Estimates for ideal, clean interfaces

Compound; Method; Remark; Ideal work of separation [J m⁻²]
I41/amd TaBO4(110) on P4/nmm SmSF(001); surrogate r2SCAN+rVV10; -; 0.65
I4/mcm Ir3Si(001) on P-31m PbSb2O6(10-12); surrogate r2SCAN+rVV10; this method failed a lab check: work of separation; 2.3
TiSi (210) with a Pb (001) overlayer; surrogate r2SCAN+rVV10; this method has passed no lab check, and failed one on pairs that react; 1.13
Pnma IrGe(001) on Immm K2PtS2(001); surrogate r2SCAN+rVV10; this method failed a lab check: work of separation; 0.51
P4/mmm CoPt (100) deposited on Ibam Ba2ZnAs2 (010); surrogate r2SCAN+rVV10; this method failed a lab check: work of separation; 1.66
I4/m Nb4N5 (100) deposited on Im-3m Nb (110); surrogate r2SCAN+rVV10; -; 3.51
Sr-terminated SrVO3 (001) with a Sr (111) overlayer; surrogate r2SCAN+rVV10; this method has passed no lab check, and failed one on pairs that react; 0.84
R-3m RbTmS2(10-14) on P3121 Te(10-10); surrogate r2SCAN+rVV10; -; 0.39
Fd-3m LiZn (100) deposited on P21/m Ir4Si5 (001); surrogate r2SCAN+rVV10; -; 2.46
Im-3m Fe(100) on Fm-3m PbSe(111); surrogate r2SCAN+rVV10; this method failed a lab check: work of separation; 1.53
Pnma ScAlO3(001) on I4/mmm SrO2(001); surrogate r2SCAN+rVV10; -; 0.94
TiSi (210) with an Ir (111) overlayer; surrogate r2SCAN+rVV10; this method has passed no lab check, and failed one on pairs that react; 4.64
P63/mcm Zr5Al3C (0001) deposited on R-3m KErS2 (0001); surrogate r2SCAN+rVV10; this method failed a lab check: work of separation; 1.05
Im-3m Ta (110) deposited on P213 PtAl (111); surrogate r2SCAN+rVV10; -; 4.41
Pm-3m SmRh (100) deposited on P-1 HfZrO4 (001) [baddeleyite (001)]; surrogate r2SCAN+rVV10; this method failed a lab check: work of separation; 2.09
P-6m2 MoP(10-11) on P63/mmc Nb2GaC(0001); surrogate r2SCAN+rVV10; -; 4.75